Estimates for ideal, clean interfaces

crystal  functional  remark  result
cubic Rh2P(111)/tetragonal IrO2(101) junction  ML-predicted r²SCAN+rVV10  -  work per unit area to separate the interface into two free surfaces 2.18 J/m2
cubic TiRe(100)/tetragonal IrO2(100) junction  ML-predicted r²SCAN+rVV10  -  work per unit area to separate the interface into two free surfaces 5.51 J/m2
Pm-3m RuAl(110) on Pnma Sr3GeO(100)  ML-predicted r²SCAN+rVV10  this method failed a lab check: work of separation  work per unit area to separate the interface into two free surfaces 1.37 J/m2
Ce(111) on TiO2(001) (anatase structure)  ML-predicted r²SCAN+rVV10  this method failed a lab check: a work of adhesion's change between two substrates  reversible work per unit area to separate the interface into two free surfaces 2.38 J/m2
Pm-3m LaMg(110) on Pbca ZnAs(010)  ML-predicted r²SCAN+rVV10  this method failed a lab check: work of separation  work per unit area to separate the interface into two free surfaces 2 J/m2
cubic Li(100)/cubic RhSi(100) junction  ML-predicted r²SCAN+rVV10  -  work per unit area to separate the interface into two free surfaces 2.15 J/m2
tetragonal Pb2ZrTiO6(100) [perovskite (110)]/cubic NaBr(110) junction  ML-predicted r²SCAN+rVV10  -  work per unit area to separate the interface into two free surfaces 0.8 J/m2
cubic ErAuSn(110)/cubic K2S(111) junction  ML-predicted r²SCAN+rVV10  -  work per unit area to separate the interface into two free surfaces 0.59 J/m2
cubic SmRh(110)/rhombohedral Ca2AsI(10-14) junction  ML-predicted r²SCAN+rVV10  this method failed a lab check: work of separation  work per unit area to separate the interface into two free surfaces 1.08 J/m2
I4/mcm Mo2B(211) on Fm-3m Fe3Al(100)  ML-predicted r²SCAN+rVV10  -  work per unit area to separate the interface into two free surfaces 4.71 J/m2
cubic TbMg(110)/tetragonal CuGaS2(101) junction  ML-predicted r²SCAN+rVV10  this method failed a lab check: work of separation  work per unit area to separate the interface into two free surfaces 2.16 J/m2
Pm-3m TmAu(111) on Pbcm CaNb2O4(010)  ML-predicted r²SCAN+rVV10  this method failed a lab check: work of separation  work per unit area to separate the interface into two free surfaces 1.59 J/m2